The ML-estimated formation enthalpy per atom of Au2TiNi is -0.32 eV per atom at ambient temperature.